Estimates, from a fitted model

# ML-estimated Debye θ [kelvin]; ML-estimated volume per atom [Å³]; ML-estimated highest zone-center phonon frequency [cm⁻¹]
Mn3Cu0.95Rh0.05N0.92 (space group #221) is 440, 12.09, 567
BaH5C2N8 is 290, 11.00, 3658
Ru0.6Sn0.4 is 280, 16.65, 270
Si4Pt is 420, 15.53, 439
ErPt3Si is 250, 16.76, 360
ScTc2 is 310, 16.89, 325
Ti0.91Gd0.09O2 is 610, 11.00, 855
Cr2O (space group Pn-3m) is 520, 10.70, 494